{"compound": "a-Ga0.86Hf0.14O1.57", "method": "ML-r2SCAN+rVV10", "remark": "a learned potential made the glass", "energy of formation [eV per atom]": -2.28}
{"compound": "amorphous bismuth zirconium oxynitride (Bi0.86Zr0.14O1.065N0.336)", "method": "ML-r2SCAN+rVV10", "remark": "a learned potential made the glass", "energy of formation [eV per atom]": -1.39}